1. CSnO3 (R-3): ML-r2SCAN+rVV10 (remark: without LO-TO splitting) highest-frequency Γ mode without LO–TO splitting 1515 1/cm
2. Tl5S5Br (Pmn21): ML-DFT-r2SCAN (remark: without LO-TO splitting) highest-frequency Γ mode without LO–TO splitting 355 1/cm